Rough figures, taken from calculations and perturbed at random

{"formula": "HfZrO4", "sg": "Pc", "case": "vacancy-yttrium pair (V_{O}–Y_{Zr}), atomically ordered alloy", "xc": "approximate HSE06", "(2+/+) thermodynamic transition level below the conduction band edge [eV]": 5.41}
{"formula": "wurtzite GaN", "sg": "P63mc", "case": "Al on Ga's site next to As on N's site", "xc": "approximate HSE06", "(+/0) thermodynamic transition level below the conduction band edge [eV]": 2.87}